## Ba8Sn2Bi in C2/m
ML-r2SCAN meta-GGA results
incompressibility: 16.6 GPa